According to ML-DFT-r2SCAN, LiLa2Ti9Pd3S21 in P4mm has a vibrational Helmholtz free energy at 298 K of 0 meV per atom.
According to ML-DFT-r2SCAN, MgSe in Fm-3m has a vibrational Helmholtz free energy at 298 K of -20 meV per atom.